This document contains no calculations or measurements, only machine-learned estimates of what each named method would give. Some random noise has been added.

Note on rock-salt MgO with one La atom in place of a host Mg atom sitting right next to Sr on the Mg sublattice: binding energy (cost of moving the two defects far apart, all species neutral) with ML-predicted HSE06 is 0.9 eV.
The predicted pair binding energy (energy of the isolated neutral defects minus that of the neutral pair) for Zn on the Sn sublattice and C substituting for O in adjacent positions in the rutile SnO2 lattice, using ML-predicted HSE06, is about 1.1 eV.
With exchange and correlation described by ML-predicted HSE06, the association energy (energy released on pairing, with all species neutral) for a single Br atom replacing Se immediately neighbouring an added vanadium atom on top of the layer in monolayer WSe2 is about 2.5 eV.
The ML-predicted HSE06 result for the neutral complex binding energy of an extra B atom between lattice sites and Li on the Al sublattice in adjacent positions in the AlN (P63mc) lattice is 7.1 eV.
The table lists the ML-predicted HSE06 defect-defect binding energy for the nearest-neighbour pair of an extra F atom between lattice sites and a single Si atom replacing P in zinc-blende GaP (remark: all defects neutral) as about 1.7 eV.
What does ML-predicted HSE06 give for the neutral-state binding energy of a defect pair in InGaZnO4 (P2/m) with interstitial H next to Ag occupying one Ga site? 2.84 eV.
Modelling BAs containing Ga on the B sublattice and the Ru interstitial as nearest neighbours (remark: all defects neutral) with ML-predicted HSE06, one finds that the pair binding energy is about 0.9 eV.
When Br at a site normally held by O and the F_O substitutional defect on neighbouring sites in wurtzite ZnO is treated with ML-predicted HSE06, the defect binding energy (pair and separate parts all uncharged, positive means bound) is about 0.0 eV.
The ML-predicted HSE06 prediction for the defect-defect binding energy of zinc-blende BAs with the Ta_B substitutional defect sitting right next to a single vanadium atom replacing B (remark: all defects neutral) is about 1.6 eV.
In the ML-predicted HSE06 description of B on the Sn sublattice adjacent to the Sn vacancy in litharge-type SnO, the neutral-state binding energy is about -0.1 eV.
If you need the defect binding energy (pair and separate parts all uncharged, positive means bound) for a single H interstitial immediately neighbouring the Hf-on-Ge substitution in GeO2 (P3121), ML-predicted HSE06 gives 1.1 eV.
Method: ML-predicted HSE06; property: binding energy (energy released when two neutral defects form a neutral pair); structure: Li at an interstitial site in the first coordination shell of substitutional F on the As site in AlAs (F-43m); value: about 0.5 eV.
We report the ML-predicted HSE06 binding energy (cost of moving the two defects far apart, all species neutral) for the 1NN complex of interstitial Mo with Ge substituting for Ti in anatase TiO2 as about 0.2 eV.
